formula	symmetry	system	theory	remark	(+/0) defect level above the top of the valence band [eV]
ordered Hg$_{0.5}$Zn$_{0.5}$S	#31	H at an interstitial site (H$_{i}$)	ML-DD-RSH-CAM	further charges may be stable	1.9
KLaTe2	R-3m	Ba on K's site	ML-HSE06	further charges may be stable	2.2
BeCdSi2P4	I-4	In on Cd's site	ML-HSE06	further charges may be stable	2.0
Ba3MoN4	Pmn21	interstitial N	ML-r2SCAN with HSE06 band edges	further charges may be stable	0.8